Formula  Symmetry  Case  Theory  Remark  Result
calcium yttrium hafnium telluride CaY2HfTe6  P-31m  -  ML-r2SCAN+rVV10  -  predicted E_gap 1.0 eV
film of SrIn2O4 (001) (Pnma) on GeAsSe (001) (Pnna)  -  -  ML-r2SCAN+rVV10  this method failed a lab check  work of separation 0.5 J m⁻²
amorphous Si79Mg21 oxynitride with 21% N  -  -  ML-DFT-r2SCAN  a learned potential made the glass  static k value 6.1
LaPdCr6 intermetallic  P4/mmm  (102) slab  ML-DFT-r2SCAN  -  workfunction 3.6 eV
Hf5Sc5Ni8Ir2 intermetallic  Pmn2_1  -  ML-r2SCAN, quasi-harmonic to first order  -  r²SCAN orientation-averaged coefficient of linear thermal expansion at 300 K 9 ×10⁻⁶ K⁻¹
manganese iron nickel boride Mn5Fe5Ni4B24  P2/m  -  ML-DFT-HSE06  -  predicted E_gap 0.0 eV
non-crystalline Sn25Ga16As16Se31S12 (at.%)  -  -  ML-r2SCAN+D3  a learned potential made the glass  energy of formation (E_form) -0.3 eV atom⁻¹
Au7As4  C2/m  -  ML-r2SCAN, quasi-harmonic to first order  -  r²SCAN orientation-averaged coefficient of linear thermal expansion at 300 K 12 ×10⁻⁶ K⁻¹
Pt(001) on V-ended SrVO3(001) (cubic perovskite structure)  -  -  ML-r2SCAN+rVV10  this method failed a lab check  work of separation 1.7 J m⁻²
β-(AlxGa1−x)2O3 (x = 0.25)/β-AlxIn1−xGaO3 (x = 0.5) heterojunction on β-Al1.5In0.25Ga0.25O3(001)  -  -  an ML model of a dielectric-dependent hybrid+SOC  this method failed a lab check  E_v(β-Al0.5Ga1.5O3) - E_v(β-Al0.5In0.5GaO3) -0.3 eV
In0.25Al0.75As0.875Sb0.125/InAs on InAs0.6875P0.3125(001)  -  -  ML-HSE06+SOC  this method failed a lab check  E_v(In0.25Al0.75As0.875Sb0.125) - E_v(InAs) -0.1 eV
Al4C9Ga2Ta6Ti6  C2/m  (001) slab  an ML model of the study of adsorption in HSE06 (starting from r2SCAN's structures)  -  CO adsorption energy (HSE06) -0.7 eV